# Predictions of a model fitted to DFT

[ML-DFT (r2SCAN)] ThRb2O3 in C2/m, No. 12: average electron effective mass = 0.52 m_0
[ML-r²SCAN+U] BaWP2O7 in R3m: average electron effective mass = 3.4 m_0